Provenance: each value below was estimated by a machine-learned model emulating the named method, and none was calculated or measured. Some random noise has been added.

The ML-estimated r2SCAN result for the segregation energy (best interface site versus semiconductor bulk, negative values favour pile-up) of an extra Zr atom between lattice sites at the interface between Ti3Rh5 and Si(111) (remark: an idealized interface) is about -3.45 eV.
With exchange and correlation described by ML-estimated r2SCAN+rVV10, the relaxed work of adhesion for the TiN(001)/Ta2C(01-12) (anti-CdI2 structure) interface after the addition of 5.9 Si atoms per square nanometre (remark: this method has passed no lab check, and failed one on pairs that react) is 1.3 J/m².
Within the ML-estimated r2SCAN approximation, the interfacial segregation energy (energy at the preferred interface site, taking the semiconductor interior as zero) for ZrNi3 on Si(001) with N at a site normally held by Si at the interface (remark: an idealized interface) takes the value about -2.86 eV.
The neutral binding energy (referenced to the two isolated neutral defects, positive if pairing is favoured) that ML-estimated HSE06 assigns to Ba occupying one Hf site in the first coordination shell of As on the O sublattice in monoclinic HfO2 is 3.43 eV.
This section concerns germanium with S at an interstitial site sitting right next to an extra Nb atom between lattice sites, whose pair dissociation energy (energy needed to split the neutral pair into isolated neutral defects) in ML-estimated HSE06 is about 0.76 eV.
The short answer is that the ML-estimated r2SCAN relaxed separation work (lower of the values for leaving the impurity on the film or on the substrate) for an interface holding 8.6 atoms/nm² of O between Pd(111) and MoB2(10-14) (rhombohedral MoB2 structure) (remark: not checked against measurements) is about 0.76 J/m².
ML-estimated HSE06 | a single C interstitial attached to a dopant-vacancy complex of composition Be2V in germanium | interstitial binding energy (relative to the existing neutral cluster and a distant neutral interstitial, positive if bound) | about 4.9 eV
The ML-estimated r2SCAN functional places the segregation energy (minimum dopant energy over interface sites minus its energy within the semiconductor) for substitutional Mg on the Si site at the buried interface of LaNi3-covered Si(111) (remark: an idealized interface) at about -3.8 eV.
For one N atom in place of a host Ge atom at the interface that Ge(001) forms with amorphous Lu2O3 (remark: an idealized interface; a learned potential made the glass), the ML-estimated r2SCAN energy of segregation (dopant at the optimal interface site minus dopant in the semiconductor) is about -1.2 eV.
[ML-estimated HSE06] The total binding energy for a complex of one vacancy and two Sn and two Be on adjoining lattice sites in Ge (remark: all defects neutral) is 2.8 eV.
In ML-estimated HSE06, the pair dissociation energy (energy needed to split the neutral pair into isolated neutral defects) associated with Ni occupying one Si site as a nearest neighbour of Ca occupying one Si site in Si is 1.7 eV.
Within ML-estimated HSE06, the binding energy (drop in energy from two distant neutral defects to one neutral pair) for Nb substituting for Si in the first coordination shell of the Bi_Si substitutional defect in 3C-SiC comes to 0.65 eV.
Checked the ML-estimated r2SCAN interface segregation energy (lowest-energy interface site minus semiconductor bulk site) for an extra Zn atom between lattice sites in the interfacial region of alpha-FeSi2/Ge(001) (remark: an idealized interface) and got -2.31 eV.
Density functional theory with ML-estimated HSE06 puts the defect-pair binding energy (all species neutral, positive for attraction) for a pair of adjacent defects in Al2O3 (R-3c) comprising a vacancy on the Al sublattice and Fe at a site normally held by Al at about 1.4 eV.
In the ML-estimated r2SCAN description of Yb on Ge(111) with interstitial Ta at the interface (remark: an idealized interface), the dopant segregation energy is -1.9 eV.
Turning to the Al adatom and an adsorbed Ni atom side by side in monolayer WS2, the ML-estimated HSE06 neutral-pair binding energy (positive when the pair is more stable than its separate neutral parts) amounts to 2.1 eV.
